Properties predicted by machine learning for possibly hypothetical materials:

crystal  symmetry  system  functional  ionization potential [eV]
Cu3TaTeSe3  R3m  (11-20) surface, from the bulk band edges  ML-HSE06  5.0
orthorhombic lead monoxide (PbO)  No. 57  (201)-oriented surface, from the bulk band edges  ML-HSE06  5.4
orthorhombic Ca3SbP  No. 62  (001)-oriented surface, from the bulk band edges  ML-r²SCAN+rVV10  2.9
monoclinic Ge2GaAs3  No. 12  (010)-oriented surface, from the bulk band edges  ML-r²SCAN+rVV10  4.9